ML-RPBE gives the (1 0 5) facet of tetragonal YCuGa3 in I4mm a ΔE_OH* (RPBE) of -1.05 eV.
ML-DFT-r2SCAN predicts that the (11-20) facet of trigonal HfMn8Al3 in P3m1 has a work function of 4.10 eV.
ML-DFT-r2SCAN predicts that Sc2NiSi3 in P6/mmm has an estimated band gap of 0.00 eV.
ML-r²SCAN with HSE06 band edges gives a substitutional Si impurity at the La site (Si_La) in tetragonal LaMnOS in P4/nmm (remark: further charges may be stable) a (+/0) donor level above the valence band of 0.93 eV.
ML-DFT-r2SCAN gives orthorhombic ScMnInO4 in Cmme a formation energy from the elements of -2.52 eV per atom.
ML-DFT-r2SCAN gives Cs2TlInO4 in I-4 a formation energy from the elements of -1.37 eV per atom.
ML-r²SCAN+rVV10, quasi-harmonic to first order gives orthorhombic TlDyZnTe3 in Cmcm an average linear CTE at room temperature (r2SCAN) of 19.2 ppm/K.
ML-r²SCAN+rVV10 predicts that amorphous silicon boron oxynitride (B/(Si+B) = 0.37, N/(N+O) = 0.5) (remark: a learned potential made the glass) has a ρ of 2.41 g cm⁻³.